BiClO3 (Pnma), at a temperature of 300 K by ML-r²SCAN+U → percentage of lattice thermal conductivity from wave-like tunnelling 28